Surrogate-model predictions

Compound  Method  Remark  Work of separation [J/m²]
PtIn<sub>2</sub>(111) grown on ThNi<sub>2</sub>(0001)  ML-r²SCAN+rVV10  -  2.56
TiSb<sub>2</sub>(110) grown on Cu<sub>2</sub>GeTe<sub>3</sub>(121)  ML-r²SCAN+rVV10  -  1.07
I4/mmm Y2BiO2(101) on R-3m NaYS2(0001)  ML-r²SCAN+rVV10  this method failed a lab check: work of separation  1.26
cubic LaAlO<sub>3</sub>(110) grown on CsCuO(100)  ML-r²SCAN+rVV10  -  0.83
HgPo(110) grown on CuGaSe<sub>2</sub>(110)  ML-r²SCAN+rVV10  this method failed a lab check: work of separation  0.61
Zr<sub>2</sub>Se(010) grown on TiTc(111)  ML-r²SCAN+rVV10  -  3.68
Cu<sub>15</sub>Si<sub>4</sub>(100) grown on In(110)  ML-r²SCAN+rVV10  -  1.91
P63/mmc AuSn(0001) on R-3m RbLaO2(0001)  ML-r²SCAN+rVV10  this method failed a lab check: work of separation  0.69
LaBi(100) grown on Nb<sub>3</sub>S<sub>4</sub>(11-20)  ML-r²SCAN+rVV10  -  0.73
Fm-3m Al(111) on Pnma TiB(101)  ML-r²SCAN+rVV10  -  3.63
Ni<sub>5</sub>Ge<sub>3</sub>(110) grown on InGaN<sub>2</sub>(010) [wurtzite (10-10)]  ML-r²SCAN+rVV10  this method failed a lab check: work of separation  2.74
LiTl(111) grown on Sr<sub>2</sub>PdO<sub>3</sub>(001)  ML-r²SCAN+rVV10  this method failed a lab check: work of separation  1.24
Na(110) grown on orthorhombic BaTiO<sub>3</sub>(100)  ML-r²SCAN+rVV10  this method failed a lab check: work of separation  1.27
Sr<sub>4</sub>P<sub>2</sub>O(110) grown on RbHoS<sub>2</sub>(0001)  ML-r²SCAN+rVV10  -  0.81
Cr(110) on Nb2C(01−12) (anti-CdI2 structure)  ML-r²SCAN+rVV10  this method has passed no lab check, and failed one on pairs that react  3.64
SrTiO<sub>3</sub>(110) grown on perovskite CaSnO<sub>3</sub>(100)  ML-r²SCAN+rVV10  -  3.06
NdCd(111) grown on TaSi<sub>2</sub>(10-11)  ML-r²SCAN+rVV10  -  2.75
Au(100) grown on YSi(001)  ML-r²SCAN+rVV10  -  2.9
NbP(001) grown on WC(11-20)  ML-r²SCAN+rVV10  -  4.32
Fm-3m YPo(100) on R-3m PdCoO2(01-12)  ML-r²SCAN+rVV10  -  2.29
Fd-3m LaRu2(111) on R-3c LaAlO3(0001)  ML-r²SCAN+rVV10  this method failed a lab check: work of separation  1.85
VN(100) grown on Ge<sub>2</sub>As<sub>2</sub>Te<sub>5</sub>(0001)  ML-r²SCAN+rVV10  this method failed a lab check: work of separation  0.72
Bi<sub>2</sub>Ir<sub>2</sub>O<sub>7</sub>(110) grown on Lu<sub>2</sub>Sn<sub>2</sub>O<sub>7</sub>(110)  ML-r²SCAN+rVV10  this method failed a lab check: work of separation  2.68
FePt(100) grown on Au(100)  ML-r²SCAN+rVV10  -  3.57